Compound  Symmetry  Case  Theory  Remark  Result
Ti11S14  C2/m  -  ML-DFT-r2SCAN  -  E_form -1.6 eV atom⁻¹
Mg2Cu3Si(210) slab  P4_132  -  ML-DFT-r2SCAN  -  WF 4.1 eV
Ra4Zn2PbSnO2  Cmmm  -  ML-r2SCAN+rVV10  -  incompressibility 40 GPa
Si2TeSeO  P2_1/m  -  ML-optB86b-vdW  -  estimated energy band gap 0.9 eV
HfSiS–ML MoSSe (S side down) interface  -  -  ML-r2SCAN+rVV10  -  unrelaxed interfacial cleavage energy 0.3 J m⁻²
AgZnSc2Te4  R3m  -  ML-DFT-HSE06  -  estimated energy band gap 0.0 eV
LaAl0.25In0.75O3/PbHf0.5Ti0.5O3 on SrTiO3(001)  -  -  an ML model of a dielectric-dependent hybrid + SOC  this method failed a lab check  valence band offset of LaAl0.25In0.75O3 with respect to PbHf0.5Ti0.5O3 -0.8 eV
amorphous Al39Si35La26 oxynitride with 33% N  -  -  ML-DFT-HSE06  a learned potential made the glass  estimated electronic band gap taking tail states into account 4.1 eV
HfGa3 on In2AsP(001)  -  -  ML-DFT-r2SCAN  -  interfacial energy 0.7 J m⁻²
SrMg(100) [Pm-3m] covered by YScO3(100) [Pnma]  -  -  ML-r2SCAN+rVV10  this method failed a lab check  work of separation (WoS) 1.3 J m⁻²
Ba2InPt4Sn3  P-4m2  -  ML-DFT-r2SCAN  -  estimated energy band gap 0.0 eV
Cu(110) [Fm-3m] covered by SrCaSn(100) [Pnma], coincidence cell 3  -  -  ML-r2SCAN+rVV10  this method failed a lab check  work of separation (WoS) 1.8 J m⁻²
Sc4RuRh2Sn  R-3m  -  ML-DFT-r2SCAN  -  E_form -0.8 eV atom⁻¹
a-Mg23.1Si12.7Sr7.9O56.3  -  -  ML-DFT-r2SCAN  a learned potential made the glass  estimated electronic band gap taking tail states into account 4.0 eV
junction between Ba0.5Sr0.5ZrO3 and PbZr0.5Sn0.5O3, (001) orientation, at the in-plane lattice constant of AgNbO3  -  -  an ML model of a dielectric-dependent hybrid + SOC  this method failed a lab check  valence band offset of Ba0.5Sr0.5ZrO3 with respect to PbZr0.5Sn0.5O3 -1.0 eV
Cd5GeAs2S4  P-4m2  (116) surface  ML-DFT-r2SCAN  -  ionization energy 5.6 eV
BaCaHf3Zr3N8  Pm-3m  neutral vacancy on the Hf sublattice, hafnium chemical potential at its upper limit  ML-DFT-r2SCAN  -  formation energy 3.3 eV
V2BeB2  Immm  -  ML-DFT-r2SCAN  -  incompressibility 248 GPa
CoTe2(211) slab  Pa-3  -  ML-DFT-r2SCAN  -  WF 4.9 eV
Cs3K4Mn2Se9  R32  -  ML-DFT-HSE06  -  estimated energy band gap 0.0 eV
Rb5YbMgBe3As5  P2_1  at a temperature of 300 K  ML-r2SCAN+rVV10  -  isotopically pure lattice thermal conductivity 1.2 W m⁻¹ K⁻¹
UTi8Cu4Sb3O24  P-1  neutral vacancy on the Cu sublattice, copper chemical potential at its upper limit  ML-r2SCAN+rVV10  -  formation energy -0.2 eV
P2(CN2)3  R-3c  -  ML-DFT-r2SCAN  -  r2SCAN-BTE orientationally averaged lattice thermal conductivity at 300 K in the isotopically pure limit 5 W m⁻¹ K⁻¹
CuHg3O4  P2_1/c  -  ML-r2SCAN+U  -  effective mass (holes) 2.9 m0